{"compound": "Ta16Pd21Pt3", "space_group": "C2/m", "method": "ML-r2SCAN", "universal anisotropy index": 0.68}
{"compound": "Mn2TaIn", "space_group": "P4/mmm", "method": "ML-r2SCAN", "universal anisotropy index": 0.98}